Properties predicted by machine learning for known or invented materials (not simulated directly)

Calculations on the (21-30) surface of Na6MgO4 [P63mc] with ML-r2SCAN meta-GGA yield an ionisation energy of 2.62 eV. With ML-r2SCAN+rVV10, we obtain for a (102̄)-oriented monoclinic Na₃ErCl₆ surface [P2₁/c] (remark: 4f levels left out) an ionisation energy of 7.46 eV. Calculations on the (010) surface of Ca3(PO4)2 [Amm2] with ML-r2SCAN meta-GGA yield an ionisation energy of 6.55 eV. With ML-r2SCAN+rVV10, we obtain for a (010)-oriented monoclinic Ag₂ZnSiSe₄ surface [Pc] an ionisation energy of 5.88 eV. Calculations on a (011)-oriented triclinic GaSbSiSe₂ surface [P1̄] with ML-r2SCAN+rVV10 yield an ionisation energy of 5.33 eV. Calculations on the (032) surface of SrBi2O4 [Pccn] with ML-r2SCAN meta-GGA yield an ionisation energy of 5.10 eV. With ML-r2SCAN meta-GGA, we obtain for a (110)-oriented tetragonal LiTaUO₆ surface [P4₂nm] an ionisation energy of 7.45 eV. With ML-r2SCAN meta-GGA, we obtain for the (21-1) surface of Li3CaSbO5 [P-1] an ionisation energy of 5.40 eV.